The numbers that follow are not calculations or measurements: all are machine-learned estimates of what the specified method would give. Some random noise has been added.

Checked the surrogate hybrid DFT (HSE06) binding energy (positive if they attract) (between neutral defects) for Be on Si's site next to interstitial Pt in diamond cubic Si (Fd-3m) and got 2.32 eV.
The surrogate hybrid DFT (HSE06) value of the E_b (> 0 is attractive) for neutral pair from neutral constituents for Be on Ge's site next to Co on Si's site in zinc-blende SiGe (F-43m, an ordered alloy) is 0.5 eV.
Going by surrogate hybrid DFT (HSE06), the interstitial binding energy (relative to the existing neutral cluster and a distant neutral interstitial, positive if bound) for a vacancy decorated with four Bi on adjacent substitutional sites in diamond cubic Si (Fd-3m) after capturing the carbon interstitial should be 0.8 eV.
The surrogate hybrid DFT (HSE06) prediction for the neutral-interstitial binding energy of a monovacancy with two Ge substituted in its first shell in diamond cubic Si (Fd-3m) with zirconium at an interstitial site attached is 3.1 eV.
With surrogate hybrid DFT (HSE06), the stepwise interstitial binding energy for an extra ruthenium atom between lattice sites trapped by a vacancy decorated with three C on adjacent substitutional sites in diamond-cubic Ge (Fd-3m) (remark: all defects neutral) is 3.9 eV.
The trap binding energy (last interstitial only, all species neutral, positive if trapped) for the oxygen interstitial bound to a vacancy whose nearest neighbours include two Sn in diamond-cubic Ge, according to surrogate hybrid DFT (HSE06), is 1.7 eV.
Our surrogate hybrid DFT (HSE06) estimate of the interstitial detachment energy (cost of moving the added interstitial far from the cluster, all species neutral) for an interstitial nitrogen atom added to the dopant-decorated vacancy C4V in silicon (Si) is about 1.9 eV.
Next is F on the Si site neighboring W at an interstitial site in zinc-blende SiGe (F4̄3m, No. 216, an ordered alloy), where surrogate hybrid DFT (HSE06) puts the binding energy (positive if they attract) (between neutral defects) at about 2.4 eV.
Within the surrogate hybrid DFT (HSE06) approximation, the Eb (energy cost of separating the pair) for neutral defects for the complex formed by substitutional Pt and Sc in an interstitial position (Pt_Si–Sc_i) in Si-I takes the value about 2.01 eV.
The surrogate hybrid DFT (HSE06) binding energy for neutral defects (isolated defects minus complex) for the Na_Si–Sn_Si pair in diamond cubic elemental silicon is about 0.74 eV.
For the Ta_Ge–B_i center in Ge, surrogate hybrid DFT (HSE06) gives the binding energy for neutral pair from neutral constituents (positive means attraction) as about 2.1 eV.
Surrogate hybrid DFT (HSE06) | Zr<sub>Si</sub>–H<sub>Ge</sub> in zinc-blende Si<sub>0.5</sub>Ge<sub>0.5</sub> (modeled as an ordered alloy) | binding energy of the complex (positive if bound) for neutral pair from neutral constituents | 2.6 eV
